Surrogate-model predictions for real and hypothetical materials (not calculations)

Within ML-r2SCAN, Sm3TaO7 in C222_1 is found to have a hole effective mass of 2.1 m₀.
Within ML-r²SCAN+rVV10, Sr2Ca2As2O in I4/mmm is found to have a hole effective mass of 0.5 m₀.